Estimated by a model fitted to DFT

ML-HSE06 gives the Ca–Be complex (Ca_Hf–Be_Hf) in monoclinic HfO2 (P21/c) a pair binding energy ((Be_Hf-Ca_Hf)^{1-} from Be_Hf^{1-} + Ca_Hf^{0}, positive if bound) of 1.77 eV.
estimated HSE06 predicts that the B–Ag complex (B_Si–Ag_Si) in diamond cubic Si (Fd-3m) (remark: shallow levels aren't counted) has a transition level ε(1-/0) measured from the VBM of 0.54 eV.
ML-predicted HSE06 gives the Co–O complex (Co_i–O_N) in wurtzite GaN a pair binding energy (EF at the VBM, positive if bound) of -1.38 eV.
estimated HSE06 predicts that the Fe–Ga complex (Fe_i–Ga_Zr) in monoclinic ZrO2 (remark: shallow levels aren't counted) has a transition level ε(1+/2+) measured from the VBM of 1.93 eV.
surrogate HSE06 gives C on O's site next to Ni on Al's site in α-Al2O3 (R-3c) (remark: shallow levels aren't counted) a transition level ε(1+/2+) measured from the VBM of 2.63 eV.
ML-estimated r2SCAN gives Nb diffusing interstitially in fluorite-type CaF2 (q=+5) a migration barrier of 2.76 eV.
surrogate HSE06 gives the Cr–Cu complex (Cr_i–Cu_Zn) in B4 ZnO a pair binding energy (neutral defects, positive if bound) of 1.14 eV.
estimated HSE06 predicts that the Cl–Be complex (Cl_C–Be_C) in 4H-SiC has a pair binding energy (neutral defects, positive if bound) of 4.62 eV.
estimated HSE06 gives Cd diffusing interstitially in zincblende BN (q=+2) a migration barrier of 1.85 eV.
estimated r2SCAN gives Co migration by the interstitial mechanism in MgO (Fm-3m) (rock-salt, charge +3) a migration barrier of 1.01 eV.
estimated HSE06 gives the F–As complex (F_O–As_O) in A-type La2O3 (remark: shallow levels aren't counted) a transition level ε(4+/6+) measured from the VBM of 1.63 eV.
estimated HSE06 predicts that Cl on O's site next to interstitial Si in Si2N2O (Cmc21) has a pair binding energy (neutral defects, positive if bound) of 1.61 eV.
ML-estimated HSE06 gives the K–As complex (K_i–As_B) in c-BAs a pair binding energy (EF at midgap, positive if bound) of 0.02 eV.
ML-predicted HSE06 gives Cl on As's site next to Si on As's site in zinc-blende GaAs (F-43m) (remark: shallow levels aren't counted) a transition level ε(1-/1+) measured from the VBM of 1.21 eV.
estimated HSE06 predicts that the Ni–Al complex (Ni_i–Al_Ti) in tetragonal SrTiO3 (remark: shallow levels aren't counted) has a transition level ε(0/1+) measured from the VBM of 1.91 eV.
ML-estimated HSE06 predicts that He migration by the interstitial mechanism in Ga2O3 (C2/m) (β-phase, charge 0) has a migration barrier of 0.55 eV.